* ordered Sr0.5Ba0.5Cl2 (space group #88), at 300 K: ML-r2SCAN+rVV10 lattice thermal conductivity without isotope scattering 1.16 W/(m K)
* BeO14Sc2V4 (space group #2), at 300 K: ML-r2SCAN meta-GGA lattice thermal conductivity without isotope scattering 3.06 W/(m K)
* AcAlBiGaO6 (space group #12): ML-r2SCAN meta-GGA r2SCAN-BTE orientationally averaged lattice thermal conductivity at 300 K in the isotopically pure limit 2.96 W/(m K)
* Br4Ca7Cl3K2P3 (space group #62): ML-r2SCAN meta-GGA r2SCAN-BTE orientationally averaged lattice thermal conductivity at 300 K in the isotopically pure limit 1.08 W/(m K)
* La4O4S3 (space group Amm2): ML-r2SCAN meta-GGA r2SCAN-BTE orientationally averaged lattice thermal conductivity at 300 K in the isotopically pure limit 6.1 W/(m K)
* As2BF7S (space group #160), at 300 K: ML-r2SCAN+rVV10 lattice thermal conductivity without isotope scattering 0.80 W/(m K)
* BaO4Rb2Si (space group #12), temperature: 300: ML-r2SCAN meta-GGA r2SCAN-BTE orientationally averaged lattice thermal conductivity at 300 K in the isotopically pure limit 0.91 W/(m K)
* F8K3Pa (space group #139), at 300 K: ML-r2SCAN meta-GGA lattice thermal conductivity without isotope scattering 1.52 W/(m K)
* CsLiNpO3 (space group #173), temperature: 300: ML-r2SCAN meta-GGA r2SCAN-BTE orientationally averaged lattice thermal conductivity at 300 K in the isotopically pure limit 2.94 W/(m K)
* GeSe2Sr2Te2 (space group #11): ML-r2SCAN meta-GGA r2SCAN-BTE orientationally averaged lattice thermal conductivity at 300 K in the isotopically pure limit 0.62 W/(m K)
* CsNb3O8 (space group #14): ML-r2SCAN meta-GGA r2SCAN-BTE orientationally averaged lattice thermal conductivity at 300 K in the isotopically pure limit 1.57 W/(m K)
* ErLuO6Pr2 (space group #62), at 300 K: ML-r2SCAN meta-GGA lattice thermal conductivity without isotope scattering 1.78 W/(m K)